K$_3$Rb$_3$Zr$_2$F$_{16}$ in P1 | ML-HSE06 | estimated electronic band gap 5.9 eV
Na$_2$SnMnF$_8$ in C2/m | ML-HSE06 | estimated electronic band gap 3.9 eV
KSrAg$_2$Cl$_9$ in Iba2 | ML-HSE06 | estimated electronic band gap 1.4 eV
CuGa$_5$S$_8$ in P$\bar{4}$ | ML-HSE06+D3 | estimated electronic band gap 2.5 eV
Nb$_3$Tl$_3$Si$_2$Se$_{12}$O$_4$ in P$\bar{1}$ | ML-HSE06 | estimated electronic band gap 1.6 eV
Na2UF7 in C2/c | ML-HSE06 | estimated electronic band gap 3.6 eV
Y$_4$Ta$_3$Be$_3$AsO$_{19}$ in I4$_1$/a | ML-HSE06 | estimated electronic band gap 5.2 eV
Ti$_6$Cu$_4$Bi$_7$S$_{13}$ in P$\bar{1}$ | ML-HSE06 | estimated electronic band gap 0.0 eV
Ca6Co2O7 in P-1 | ML-HSE06 | estimated electronic band gap 2.5 eV
Sr$_7$SnGe$_{16}$O$_{40}$ in C2 | ML-HSE06 | estimated electronic band gap 3.3 eV
BeGa$_7$Al$_7$GeSi$_{16}$ in C2 | ML-HSE06 | estimated electronic band gap 1.1 eV
SrCo$_2$Sn$_2$ in P4/nmm | ML-HSE06 | estimated electronic band gap 0.0 eV
H$_{13}$C$_{13}$SeO$_4$F in P1 | ML-HSE06 | estimated electronic band gap 4.3 eV
Mg$_2$HgTe$_3$ in Cc | ML-DD-RSH-CAM with spin-orbit coupling | estimated electronic band gap 2.3 eV
Mg$_4$ZnSn$_2$As$_{12}$P$_4$ in P1 | ML-DD-RSH-CAM with spin-orbit coupling | estimated electronic band gap 1.5 eV
ZrGaSiAgTe3 in P3m1 | ML-HSE06 | estimated electronic band gap 0.0 eV